* Ca₂Pt₃O₈ [#12], for T = 300 K: ML-r²SCAN anharmonic linewidth/frequency (heat-capacity-weighted, %) 0.8
* CaMn(PO4)2 [P-3], at 300 K: ML-r2SCAN+U anharmonic linewidth/frequency (heat-capacity-weighted, %) 4.9
* Ca₂ZnCoSe₄ [#121], for T = 300 K: ML-r2SCAN+rVV10 anharmonic linewidth/frequency (heat-capacity-weighted, %) 3.6
* Mn₂GeY₃O₈ [#148], for T = 300 K: ML-r2SCAN+U anharmonic linewidth/frequency (heat-capacity-weighted, %) 3.4
* MgHgCd2Se4 [I-42m], at 300 K: ML-r2SCAN+rVV10 anharmonic linewidth/frequency (heat-capacity-weighted, %) 3.7
* RbFe₂CuHg₂Te₂ [#34], for T = 300 K: ML-r²SCAN anharmonic linewidth/frequency (heat-capacity-weighted, %) 6.0
* Nb3OBr7 [P3m1], at 300 K: ML-r2SCAN+rVV10 anharmonic linewidth/frequency (heat-capacity-weighted, %) 1.0
* La₂(CeN₂)₃ [#4], for T = 300 K: ML-r²SCAN anharmonic linewidth/frequency (heat-capacity-weighted, %) 3.5
* AgTaTeO₆ [#146], for T = 300 K: ML-r²SCAN anharmonic linewidth/frequency (heat-capacity-weighted, %) 2.2
* LiBTe₂ [#122], for T = 300 K: ML-r²SCAN anharmonic linewidth/frequency (heat-capacity-weighted, %) 1.0
* Cs₅Li₃Ce₃PdBr₂₂ [#2], for T = 300 K: ML-r2SCAN+rVV10 anharmonic linewidth/frequency (heat-capacity-weighted, %) 6.5
* TiVO₄(NO₃) [#11], for T = 300 K: ML-r²SCAN anharmonic linewidth/frequency (heat-capacity-weighted, %) 5.1
* Sb₆IrO₁₂ [#13], for T = 300 K: ML-r²SCAN anharmonic linewidth/frequency (heat-capacity-weighted, %) 3.3
* Sr4Rh4O11 [P1], at 300 K: ML-r²SCAN anharmonic linewidth/frequency (heat-capacity-weighted, %) 4.1
* Ba₂GdAlO₅ [#4], for T = 300 K: ML-r²SCAN anharmonic linewidth/frequency (heat-capacity-weighted, %) 5.6
* Al₃In₂Sb₂Te₃As [#38], for T = 300 K: ML-r2SCAN+rVV10 anharmonic linewidth/frequency (heat-capacity-weighted, %) 0.7
* Ba2In2O5 [Ima2], at 300 K: ML-r²SCAN anharmonic linewidth/frequency (heat-capacity-weighted, %) 3.8
* Zn2HfGeO6 [Pmc21], at 300 K: ML-r²SCAN anharmonic linewidth/frequency (heat-capacity-weighted, %) 3.3
* CaC(BO₃)₂ [#148], for T = 300 K: ML-r2SCAN+U anharmonic linewidth/frequency (heat-capacity-weighted, %) 1.8
* CaMn₂BaO₆ [#146], for T = 300 K: ML-r2SCAN+U anharmonic linewidth/frequency (heat-capacity-weighted, %) 1.8
* NiSi₂O₅ [#1], for T = 300 K: ML-r2SCAN+U anharmonic linewidth/frequency (heat-capacity-weighted, %) 2.5
* Sr₂SiSnO₆ [#12], for T = 300 K: ML-r²SCAN anharmonic linewidth/frequency (heat-capacity-weighted, %) 3.3
* SrBeMgAsP [Cmc21], at 300 K: ML-r2SCAN+rVV10 anharmonic linewidth/frequency (heat-capacity-weighted, %) 1.4
* ZnCdAu₄O₈ [#8], for T = 300 K: ML-r²SCAN anharmonic linewidth/frequency (heat-capacity-weighted, %) 2.1
* Y2Te3 [P21/m], at 300 K: ML-r2SCAN+rVV10 anharmonic linewidth/frequency (heat-capacity-weighted, %) 1.3
* Sr₃BeAl₂B₂Se₁₀ [#1], for T = 300 K: ML-r2SCAN+rVV10 anharmonic linewidth/frequency (heat-capacity-weighted, %) 2.2
* LuAsSe₃ [#160], for T = 300 K: ML-r2SCAN+rVV10 anharmonic linewidth/frequency (heat-capacity-weighted, %) 3.6
* Ca₂In₂Se₂S₃ [#164], for T = 300 K: ML-r2SCAN+rVV10 anharmonic linewidth/frequency (heat-capacity-weighted, %) 1.2
* lanthanum oxide hydroxide [#11], for T = 300 K: ML-r²SCAN anharmonic linewidth/frequency (heat-capacity-weighted, %) 6.5
* MgZn2CuO4 [Cmme], at 300 K: ML-r²SCAN anharmonic linewidth/frequency (heat-capacity-weighted, %) 2.6
* Hf₂CrSCl₂O₈ [#35], for T = 300 K: ML-r2SCAN+rVV10 anharmonic linewidth/frequency (heat-capacity-weighted, %) 3.8
* Na₃Ca₃AlP₄ [#186], for T = 300 K: ML-r2SCAN+rVV10 anharmonic linewidth/frequency (heat-capacity-weighted, %) 2.9